# Surrogate-model predictions for possibly hypothetical materials

We ran ML-r2SCAN+rVV10 on ZnInGaTeSe3 (space group P1) (remark: without LO-TO splitting) and found that its highest phonon wavenumber at q = 0 (without LO–TO splitting) is 241 cm⁻¹.
We ran ML-DFT-r2SCAN on monoclinic lutetium niobate (space group #13) (remark: without LO-TO splitting) and found that its highest phonon wavenumber at q = 0 (without LO–TO splitting) is 806 cm⁻¹.
When Cs2LuF5 (space group Cmcm) is calculated with ML-DFT-r2SCAN (remark: without LO-TO splitting), the highest phonon wavenumber at q = 0 (without LO–TO splitting) is 485 cm⁻¹.
We ran ML-DFT-r2SCAN on tetragonal magnesium gold germanide MgAu6Ge (space group #123) (remark: without LO-TO splitting) and found that its highest phonon wavenumber at q = 0 (without LO–TO splitting) is 197 cm⁻¹.
We ran ML-r2SCAN+U on monoclinic BiVSbO6 (space group #15) (remark: without LO-TO splitting) and found that its highest phonon wavenumber at q = 0 (without LO–TO splitting) is 704 cm⁻¹.
We ran ML-r2SCAN+rVV10 on monoclinic La2Ti2BeSe7O (space group #4) (remark: without LO-TO splitting) and found that its highest phonon wavenumber at q = 0 (without LO–TO splitting) is 776 cm⁻¹.
We ran ML-DFT-r2SCAN on cubic CoAlAs4S8 (space group #216) (remark: without LO-TO splitting) and found that its highest phonon wavenumber at q = 0 (without LO–TO splitting) is 411 cm⁻¹.
We ran ML-DFT-r2SCAN on NaTiNH (space group P-3m1) (remark: without LO-TO splitting) and found that its highest phonon wavenumber at q = 0 (without LO–TO splitting) is 1417 cm⁻¹.
We ran ML-DFT-r2SCAN on orthorhombic C2H8N2O3 (space group #33) (remark: without LO-TO splitting) and found that its highest phonon wavenumber at q = 0 (without LO–TO splitting) is 3434 cm⁻¹.
We ran ML-DFT-r2SCAN on triclinic Ba-Ga-Fe-Ir compound BaGa3Fe3Ir14 (space group #2) (remark: without LO-TO splitting) and found that its highest phonon wavenumber at q = 0 (without LO–TO splitting) is 274 cm⁻¹.
When tetragonal Co-Fe-Al compound Co2FeAl (space group #123) is calculated with ML-DFT-r2SCAN (remark: without LO-TO splitting), the highest phonon wavenumber at q = 0 (without LO–TO splitting) is 362 cm⁻¹.
When monoclinic Li(NH3)B3H8 (space group #9) is calculated with ML-r2SCAN+rVV10 (remark: without LO-TO splitting), the highest phonon wavenumber at q = 0 (without LO–TO splitting) is 3382 cm⁻¹.
We ran ML-DFT-r2SCAN on tetragonal copper titanium sulfide Cu2TiS4 (space group #88) (remark: without LO-TO splitting) and found that its highest phonon wavenumber at q = 0 (without LO–TO splitting) is 402 cm⁻¹.
We ran ML-r2SCAN+rVV10 on rhombohedral indium aluminum antimonide InAl7Sb8 (space group #160) (remark: without LO-TO splitting) and found that its highest phonon wavenumber at q = 0 (without LO–TO splitting) is 336 cm⁻¹.
We ran ML-r2SCAN+rVV10 on monoclinic gadolinium scandium telluride GdSc3Te2 (space group #4) (remark: without LO-TO splitting) and found that its highest phonon wavenumber at q = 0 (without LO–TO splitting) is 232 cm⁻¹.
When La3CrO6 (space group Cmc21) is calculated with ML-DFT-r2SCAN (remark: without LO-TO splitting), the highest phonon wavenumber at q = 0 (without LO–TO splitting) is 645 cm⁻¹.
When trigonal CaLa2Zr2Nb2SO15 (space group #147) is calculated with ML-DFT-r2SCAN (remark: without LO-TO splitting), the highest phonon wavenumber at q = 0 (without LO–TO splitting) is 912 cm⁻¹.
We ran ML-r2SCAN+rVV10 on monoclinic barium selenide Ba6Se5 (space group #12) (remark: without LO-TO splitting) and found that its highest phonon wavenumber at q = 0 (without LO–TO splitting) is 135 cm⁻¹.
We ran ML-DFT-HSE06 on HgGe3O7 (space group Cc) (remark: without LO-TO splitting) and found that its highest phonon wavenumber at q = 0 (without LO–TO splitting) is 904 cm⁻¹.
We ran ML-r2SCAN+rVV10 on rhombohedral aluminum bismuth telluride AlBiTe3 (space group #148) (remark: without LO-TO splitting) and found that its highest phonon wavenumber at q = 0 (without LO–TO splitting) is 306 cm⁻¹.
When triclinic Ti3Hg3Ge2O13 (space group #2) is calculated with ML-DFT-r2SCAN (remark: without LO-TO splitting), the highest phonon wavenumber at q = 0 (without LO–TO splitting) is 842 cm⁻¹.
We ran ML-r2SCAN+rVV10 on monoclinic Ge3As2C (space group #12) (remark: without LO-TO splitting) and found that its highest phonon wavenumber at q = 0 (without LO–TO splitting) is 814 cm⁻¹.
When Ti2VP3O14 (space group R-3) is calculated with ML-PBEsol+U (remark: without LO-TO splitting), the highest phonon wavenumber at q = 0 (without LO–TO splitting) is 1189 cm⁻¹.
When cubic silver gallium selenide Ag3GaSe2 (space group #214) is calculated with ML-DFT-r2SCAN (remark: without LO-TO splitting), the highest phonon wavenumber at q = 0 (without LO–TO splitting) is 217 cm⁻¹.
When triclinic Rb2Ba3HfBi2F18 (space group #1) is calculated with ML-DFT-r2SCAN (remark: without LO-TO splitting), the highest phonon wavenumber at q = 0 (without LO–TO splitting) is 507 cm⁻¹.
When trigonal thallium calcium iron chloride TlCaFeCl6 (space group #150) is calculated with ML-r2SCAN+U (remark: without LO-TO splitting), the highest phonon wavenumber at q = 0 (without LO–TO splitting) is 329 cm⁻¹.
When triclinic BaCr2(SeO3)4 (space group #2) is calculated with ML-r2SCAN+U (remark: without LO-TO splitting), the highest phonon wavenumber at q = 0 (without LO–TO splitting) is 876 cm⁻¹.
We ran ML-DFT-r2SCAN on Al2SnO5 (space group Pnma) (remark: without LO-TO splitting) and found that its highest phonon wavenumber at q = 0 (without LO–TO splitting) is 948 cm⁻¹.
We ran ML-DFT-r2SCAN on monoclinic Fe-Al compound Fe3Al4 (space group #12) (remark: without LO-TO splitting) and found that its highest phonon wavenumber at q = 0 (without LO–TO splitting) is 416 cm⁻¹.
We ran ML-DFT-HSE06 on rhombohedral lanthanum scandium tungsten oxide La7ScW12O48 (space group #146) (remark: without LO-TO splitting) and found that its highest phonon wavenumber at q = 0 (without LO–TO splitting) is 1028 cm⁻¹.
We ran ML-DFT-r2SCAN on tetragonal lithium magnesium aluminum telluride LiMg2AlTe4 (space group #121) (remark: without LO-TO splitting) and found that its highest phonon wavenumber at q = 0 (without LO–TO splitting) is 338 cm⁻¹.
When orthorhombic lanthanum nickel manganite (space group #65) is calculated with ML-r2SCAN+U (remark: without LO-TO splitting), the highest phonon wavenumber at q = 0 (without LO–TO splitting) is 696 cm⁻¹.